In place of calculations or measurements, all entries below give a machine-learned model's estimate of what the named method would yield. Some random noise has been added.

The estimated HSE06 result for the interstitial trapping energy of germanium containing the Au_i defect attached to a vacancy decorated with one B on adjacent substitutional sites (remark: all defects neutral) is 5.06 eV.
Entry for a single Ni interstitial held at the Sn2V complex in Ge (Fd-3m): estimated HSE06 capture energy (drop in energy on adding one neutral interstitial to the neutral cluster) = 2.4 eV.
In estimated HSE06, the neutral-state binding energy associated with the first-neighbour pair formed by C at an interstitial site and Ba substituting for Si in SiGe, ordered as zinc blende (the real alloy is random) is 1.21 eV.
Estimated HSE06 puts the overall binding energy for a single Te3V defect in Si (Fd-3m) (remark: all defects neutral) at about 8.25 eV.
Q: What is the estimated HSE06 binding energy (separated minus paired, all defects neutral) for the nearest-neighbour configuration of the N_i defect and one Pt atom in an interstitial position in SiGe, ordered as zinc blende (the real alloy is random)? A: 1.9 eV.
The estimated HSE06 prediction for the cumulative binding energy of the vacancy-dopant cluster Al2InV in Ge (Fd-3m) (remark: all defects neutral) is 2.0 eV.
We report the estimated HSE06 defect binding energy (pair and separate parts all uncharged, positive means bound) for a complex of Ti occupying one Si site and Nb at a site normally held by Si at nearest-neighbour separation in Si (Fd-3m) as 2.34 eV.
For an interstitial Li atom held at a monovacancy with three Se substituted in its first shell in Ge, the interstitial binding energy (relative to the existing neutral cluster and a distant neutral interstitial, positive if bound) expected from estimated HSE06 is about 1.65 eV.
For the nearest-neighbour configuration of the Cu_Ge substitutional defect and one Au atom in place of a host Si atom in SiGe, ordered as zinc blende (the real alloy is random) (remark: all defects neutral), estimated HSE06 gives the pairwise binding energy as 0.6 eV.
Turning to SiGe (F-43m) with Ba at a site normally held by Si sitting right next to a single Ru interstitial, the estimated HSE06 pair binding strength (energy by which the neutral pair lies below its separate neutral constituents) amounts to about 2.5 eV.
Density functional theory with estimated HSE06 puts the binding energy (neutral pair relative to its separate neutral parts, positive if bound) for the nearest-neighbour pair of a single Cr interstitial and the Cd-on-Si substitution in SiGe at 1.8 eV.
